{"formula": "amorphous AlBaSiSrOx (Al:Ba:Si:Sr = 58:23:11:8)", "xc": "ML-r²SCAN+rVV10", "remark": "a learned potential made the glass", "per-atom formation energy [eV/atom]": -3.2}
{"formula": "amorphous Co–Fe–Ta–Y (61 at.% Co, 19 at.% Fe, 10 at.% Ta and 10 at.% Y)", "xc": "ML-r2SCAN meta-GGA", "remark": "a learned potential made the glass", "per-atom formation energy [eV/atom]": 0.0}
{"formula": "amorphous HfYTiOx (Hf:Y:Ti = 73:19:8)", "xc": "ML-r²SCAN+rVV10", "remark": "a learned potential made the glass", "per-atom formation energy [eV/atom]": -3.7}
{"formula": "amorphous Si0.511C0.4N0.089:H (55 at.% H, mass density 2.214 g cm⁻³)", "xc": "ML-r²SCAN+rVV10", "remark": "a learned potential made the glass", "per-atom formation energy [eV/atom]": -0.1}
{"formula": "amorphous Sr45Hf43P12 oxide", "xc": "ML-r²SCAN+rVV10", "remark": "a learned potential made the glass", "per-atom formation energy [eV/atom]": -3.4}
{"formula": "amorphous titanium zirconium oxide (Zr/(Ti+Zr) = 0.47)", "xc": "ML-r²SCAN+rVV10", "remark": "a learned potential made the glass", "per-atom formation energy [eV/atom]": -3.5}
{"formula": "amorphous InSiOx (In:Si = 68:32)", "xc": "ML-r²SCAN+rVV10", "remark": "a learned potential made the glass", "per-atom formation energy [eV/atom]": -2.2}
{"formula": "amorphous ZrBaGeOx (Zr:Ba:Ge = 58:32:10)", "xc": "ML-r²SCAN+rVV10", "remark": "a learned potential made the glass", "per-atom formation energy [eV/atom]": -3.4}
{"formula": "amorphous B57Zn23Al20 oxide", "xc": "ML-r²SCAN+rVV10", "remark": "a learned potential made the glass", "per-atom formation energy [eV/atom]": -2.5}
{"formula": "amorphous Zr–P–Se (18 at.% Zr, 27 at.% P and 55 at.% Se)", "xc": "ML-r²SCAN+rVV10", "remark": "a learned potential made the glass", "per-atom formation energy [eV/atom]": -0.6}
{"formula": "amorphous Ag–Te (31 at.% Ag and 69 at.% Te)", "xc": "ML-r²SCAN+rVV10", "remark": "a learned potential made the glass", "per-atom formation energy [eV/atom]": 0.0}
{"formula": "amorphous Ge–Te–S (7 at.% Ge, 66 at.% Te and 27 at.% S)", "xc": "ML-r²SCAN+rVV10", "remark": "a learned potential made the glass", "per-atom formation energy [eV/atom]": 0.1}
{"formula": "amorphous Al-Si-O-N (cation ratio Al:Si = 71:29, N/(N+O) = 0.08)", "xc": "ML-r²SCAN+rVV10", "remark": "a learned potential made the glass", "per-atom formation energy [eV/atom]": -2.9}
{"formula": "amorphous Zr54P46", "xc": "ML-r2SCAN meta-GGA", "remark": "a learned potential made the glass", "per-atom formation energy [eV/atom]": -1.1}
{"formula": "amorphous Mo–Hf (61 at.% Mo and 39 at.% Hf)", "xc": "ML-r2SCAN meta-GGA", "remark": "a learned potential made the glass", "per-atom formation energy [eV/atom]": 0.1}
{"formula": "amorphous Fe52La40Zr8 oxide", "xc": "ML-r²SCAN+rVV10", "remark": "a learned potential made the glass", "per-atom formation energy [eV/atom]": -3.0}
{"formula": "amorphous TaSiOx (Ta:Si = 96:4)", "xc": "ML-r²SCAN+rVV10", "remark": "a learned potential made the glass", "per-atom formation energy [eV/atom]": -3.0}
{"formula": "amorphous Si-O-N (N/(N+O) = 0.1)", "xc": "ML-r²SCAN+rVV10", "remark": "a learned potential made the glass", "per-atom formation energy [eV/atom]": -2.7}
{"formula": "amorphous B0.268C0.732:H (29 at.% H, mass density 2.374 g cm⁻³)", "xc": "ML-r²SCAN+rVV10", "remark": "a learned potential made the glass", "per-atom formation energy [eV/atom]": 0.3}
{"formula": "amorphous ZnMgSnOx (Zn:Mg:Sn = 65:21:14)", "xc": "ML-r²SCAN+rVV10", "remark": "a learned potential made the glass", "per-atom formation energy [eV/atom]": -1.8}
{"formula": "amorphous Sb–C–Se–S (26 at.% Sb, 26 at.% C, 22 at.% Se and 26 at.% S)", "xc": "ML-r²SCAN+rVV10", "remark": "a learned potential made the glass", "per-atom formation energy [eV/atom]": -0.2}
{"formula": "amorphous Y–N–H (75 at.% Y, 20 at.% N and 5 at.% H, mass density 2.476 g cm⁻³)", "xc": "ML-r²SCAN+rVV10", "remark": "a learned potential made the glass", "per-atom formation energy [eV/atom]": -0.6}
{"formula": "amorphous Al-Zr-O-N (cation ratio Al:Zr = 53:47, N/(N+O) = 0.49)", "xc": "ML-r²SCAN+rVV10", "remark": "a learned potential made the glass", "per-atom formation energy [eV/atom]": -2.4}
{"formula": "amorphous Zn40In38Sn22 oxide", "xc": "ML-r²SCAN+rVV10", "remark": "a learned potential made the glass", "per-atom formation energy [eV/atom]": -1.7}